Surrogate-model predictions

Within ML-predicted r2SCAN, interstitially diffusing Te with charge -2 in monoclinic HfO2 is found to have a migration barrier of 1.89 eV.

Within ML-predicted HSE06, Mn on Al's site next to interstitial C in wurtzite AlN (remark: shallow levels aren't counted) is found to have a transition level above valence band (0/-1) of 3.13 eV.